rhombohedral Te3Mo2Ir3 in R-3m, (0001) surface plane by an ML model of the study of adsorption in HSE06+D4 (starting from r2SCAN's structures) → ΔE_S* (HSE06+D4) 0.57 eV
monolayer arsenene on Cu3Au(111) by ML-r2SCAN+rVV10 with HSE06 band edges (remark: this method failed a lab check) → φ_Bn 0.66 eV
cubic Si3As4 in P-43m, for T = 300 K by ML-r2SCAN → lattice thermal conductivity κ_l in the absence of isotopic disorder 21.5 W/mK
monoclinic AgCuF3 in C2/m by ML-r2SCAN+U → estimated energy band gap 1.68 eV
NaSbO3/Ca0.5Pb0.5Sn0.5Ti0.5O3 heterojunction, pseudomorphic on SrTiO3(001) by an ML model of a dielectric-dependent hybrid+SOC (remark: this method failed a lab check) → E_c(Ca0.5Pb0.5Sn0.5Ti0.5O3) - E_c(NaSbO3) 2.00 eV
tetragonal BaCd6In4W2O19 in I4/mcm, vacancy-mediated Cd self-diffusion, ion charge: 2, path: the easiest by ML-HSE06 on a learned potential's paths → E_mig 1.47 eV
Pb3Ta on a-ZrO2 by ML-r2SCAN (remark: a learned potential made the glass) → work of adhesion W_ad for rigid separation 0.37 J/m2
rhombohedral Ta2SrReO6 in R-3 by ML-r2SCAN → electron effective mass m* 2.15 m_e
Sc3Zn2Al in Cmmm by ML-r2SCAN → estimated energy band gap 0.00 eV
AlTaWO7 in P63mc, Ta and Al on each other's sites, charge: 0 by ML-r2SCAN → antisite pair formation energy (nearby sites) 1.14 eV
orthorhombic CsGa3SnRuRhO9 in Imm2 by ML-r2SCAN → direction-averaged coefficient of linear thermal expansion (CLTE) at 300 K 6.6 10⁻⁶/K
1L-MoSSe (Se side down)/Rh(100) by ML-r2SCAN+rVV10 with HSE06 band edges (remark: this method failed a lab check) → φ_Bn 1.04 eV
Sc3Au2Al7 in R-3m by ML-r2SCAN → bulk modulus B_0 106 GPa
I-42d CuGaS2(101) on R-3m KNdTe2(0001) by ML-r2SCAN+rVV10 with HSE06 band edges (remark: 4f levels left out) → E_v(CuGaS2) - E_v(KNdTe2) -2.09 eV
hexagonal SrZr3Ta4N5 in P6_3/mmc by ML-r2SCAN → rigidity modulus 128 GPa
Al0.54Hf0.46OxNy glass (N/(N+O) = 0.23) by ML-r2SCAN with HSE06's shift (remark: a learned potential made the glass; this method failed a lab check) → estimated Tauc gap 4.26 eV
Ga0.375In0.625As/CdTe0.125S0.875 heterojunction, pseudomorphic on InP(110) by ML-HSE06+SOC (remark: this method failed a lab check) → E_c(CdS0.875Te0.125) - E_c(In0.625Ga0.375As) 0.14 eV
amorphous Sn16Sb22Si8As19S35 by ML-r2SCAN+D3 (remark: a learned potential made the glass) → energy of formation per atom -0.21 eV per atom
As7Ga5Se82Te6 glass by ML-r2SCAN+D3 (remark: a learned potential made the glass) → energy of formation per atom 0.01 eV per atom
rhombohedral NaGdPo2 in R-3m by ML-r2SCAN+rVV10 → effective mass of a hole (m*_h) 0.52 m_e
CoMn on a-HfSiO4, with 4.5 O/nm² at the interface by ML-r2SCAN (remark: a learned potential made the glass) → work of adhesion W_ad for rigid separation 1.49 J/m2
monoclinic SrZnSb2O7 in P2_1/c by ML-r2SCAN → static dielectric constant κ 11.4
cubic Y4CoAg in F-43m by ML-r2SCAN → rigidity modulus 21.3 GPa
monoclinic BSb3Te2O4 in Cc, Sb-site Mg (MgSb) by an ML model of the study of a defect (r2SCAN, against HSE06's band edges) (remark: further charges may be stable) → defect formation enthalpy at mid-gap E_F under the growth conditions most favourable to the defect 1.37 eV